FrLiAl4Sb2Te4 (space group No. 119) was studied in ML-r²SCAN shifted to the HSE06 gap, where its optical anisotropy Δn (589 nm) equals 0.070.
Within ML-r²SCAN+rVV10 shifted to the HSE06 gap, Na4LaSc3Br16 (space group No. 4) is found to have an optical anisotropy Δn (589 nm) of 0.0207.
Ba2LaMg9 (space group No. 166) was studied in ML-DFT (r2SCAN), where its reflectivity for light of wavelength 550 nm equals 61.9 %.
Within ML-DD-RSH-CAM, a Bi-on-Te antisite defect in LuBiTe3 (space group No. 11) (remark: further charges may be stable) is found to have a (0/−) acceptor level below the conduction band of 1.20 eV.